# Properties predicted by machine learning for materials that may not exist

When P on Se's site in Sc2TeSe2 in Immm (in the growth that favours it most) is calculated with ML-r²SCAN+rVV10 with HSE06 band edges (remark: further charges may be stable), the defect formation energy with EF halfway between the VBM and CBM is 0.75 eV.

We ran ML-r2SCAN on HfMo on amorphous Al2O3 (remark: a learned potential made the glass; this method failed a lab check) and found that its metal gate effective work function is 3.72 eV.

We ran ML-r²SCAN+rVV10 on amorphous Ta80Sn20 oxide (remark: a learned potential made the glass) and found that its elastic modulus is 97 GPa.

When the fluorite-type PrH2 (111)/tetragonal Ba2ZnN2 (001) contact is calculated with ML-r²SCAN+rVV10 with HSE06 band edges (remark: this method failed a lab check; 4f levels left out), the barrier height ΦBn is 0.38 eV.